# Output of a DFT surrogate for materials that may not exist (not first-principles results)

We ran ML-HSE06 + SOC on Al0.0625Ga0.9375As0.625P0.375/Al0.375Ga0.625As0.75Sb0.25 on Zn0.125Cd0.875Se(001) (remark: this method failed a lab check) and found that its hole barrier from the first layer into the second is -0.04 eV. We ran ML-HSE06 + SOC on the In0.3125Ga0.6875As0.375Sb0.625/GaSb heterojunction (substrate: InAs(001)) (remark: this method failed a lab check) and found that its hole barrier from the first layer into the second is -0.14 eV. We ran ML-HSE06 + SOC on the In0.3125Al0.6875As0.6875P0.3125/InxAl1−xAs (x = 0.5) heterojunction (substrate: InP(001)) (remark: this method failed a lab check) and found that its hole barrier from the first layer into the second is -0.08 eV. When the Si1−xSnx (x = 0.03125)/Si1−xGex (x = 0.5) heterojunction (substrate: GaAs(110)) is calculated with ML-HSE06 + SOC (remark: this method failed a lab check), the hole barrier from the first layer into the second is -0.21 eV. We ran ML-HSE06 + SOC on the In0.125Ga0.875As0.125Sb0.875/AlxGa1−xSb (x = 0.1875) heterojunction (substrate: GaSb(001)) (remark: this method failed a lab check) and found that its hole barrier from the first layer into the second is 0.06 eV. When Al0.5Ga0.5P/Al0.375Ga0.625P on AlP(001) is calculated with ML-HSE06 + SOC (remark: this method failed a lab check), the hole barrier from the first layer into the second is -0.08 eV. When In0.6875Ga0.3125As/Al0.5625Ga0.4375As0.1875Sb0.8125 on CdS0.6875Se0.3125(001) is calculated with ML-HSE06 + SOC (remark: this method failed a lab check), the hole barrier from the first layer into the second is -0.40 eV. When the In0.375Al0.625As0.625P0.375/In0.9375Al0.0625As0.25P0.75 heterojunction (substrate: In0.5625Ga0.4375As(001)) is calculated with ML-HSE06 + SOC (remark: this method failed a lab check), the hole barrier from the first layer into the second is -0.02 eV. We ran ML-HSE06 + SOC on the GaAs1−xSbx (x = 0.75)/InP heterojunction (substrate: InP(001)) (remark: this method failed a lab check) and found that its hole barrier from the first layer into the second is 1.06 eV. When the InAs1−xSbx (x = 0.5)/InAs1−xSbx (x = 0.1875) heterojunction (substrate: InP(001)) is calculated with ML-HSE06 + SOC (remark: this method failed a lab check), the hole barrier from the first layer into the second is 0.32 eV. We ran ML-HSE06 + SOC on the AlAs/In0.375Al0.5Ga0.125As heterojunction (substrate: In0.0625Ga0.9375As(001)) (remark: this method failed a lab check) and found that its hole barrier from the first layer into the second is -0.40 eV. When the InxAl1−xN (x = 0.3125)/In0.1875Al0.5Ga0.3125N heterojunction (substrate: GaN(0001)) is calculated with ML-HSE06 + SOC (remark: this method failed a lab check), the hole barrier from the first layer into the second is 0.10 eV.